Estimates, from a fitted model

# ML-estimated band-gap energy [eV]; ML-estimated atomic volume Ω [Å³]; ML-estimated polycrystalline bulk modulus [gigapascals]; ML-estimated highest zone-centre phonon frequency [cm⁻¹]
Bi0.98Lu0.02Pd2O4: 0.50 12.69 147 630
B2LaP3O12 (P63/m, #176): 8.16 12.11 77 1400
Sn0.11Ge0.89Se: 1.07 23.9 33.6 230
Rb2Ge3Sb2S10: 2.41 26.6 19.4 440
NbZrEuO6: 3.65 12.61 155 820
ZnB2O4: 6.36 8.74 195 1100
Zn0.9Al0.1O: 3.49 11.86 145 640
Pt4SO3: 0.95 13.88 181 670